Estimated by a model fitted to DFT

La substituting for Ge adjacent to F substituting for O in quartz-type GeO2 was studied in surrogate HSE06 hybrid DFT (remark: shallow levels aren't counted), where its transition level above valence band (+2/+1) equals 0.67 eV.
Na substituting for Zr adjacent to Cd substituting for Si in zircon-type ZrSiO4 was studied in ML-HSE06 hybrid DFT (remark: shallow levels aren't counted), where its transition level above valence band (0/-1) equals 0.9 eV.
A Cr interstitial adjacent to S substituting for F in CaF2 (Fm-3m) was studied in ML-estimated HSE06 hybrid DFT (remark: shallow levels aren't counted), where its transition level above valence band (+6/+5) equals 1.38 eV.
The O self-interstitial adjacent to W substituting for Hf in HfO2 (Pca21) was studied in ML-predicted HSE06 hybrid DFT (remark: shallow levels aren't counted), where its transition level above valence band (-5/-6) equals 5.33 eV.